Machine-learning estimates, not calculations

ML-estimated HSE06 predicts that one Pt atom in place of a host C atom with P on the C sublattice as its nearest neighbour in 4H-SiC [P63mc] (remark: shallow levels aren't counted) has a location of ε(0/-1) above the valence band edge of 2.56 eV.
estimated HSE06 predicts that Be substituting for Hf paired with a single K interstitial at nearest-neighbour distance in m-HfO2 (remark: shallow levels aren't counted) has a thermodynamic charge transition level (+1/-1) from the valence band of 1.21 eV.